## Ag2BeSiSe4 [I-4, No. 82], point defect Si_Be, at the defect's most favorable μ limit
ML-r²SCAN with HSE06 band edges results
remark: further charges may be stable
formation energy with the Fermi level at midgap: 1.80 eV

## Ca2CdZnS4 [I-42m, No. 121], cadmium vacancy hopping, ion charge: 1, path: the easiest
ML-r²SCAN on a learned potential's paths results
barrier height for migration: 0.75 eV

## AgCdZnBeInTe5(010) [C2, No. 5]
ML-r²SCAN+rVV10 results
E_surf: 0.42 J m⁻²

## S in Cu at 400 K
ML-DFT (r2SCAN) results
ΔG_seg (bulk → GB): -1.04 eV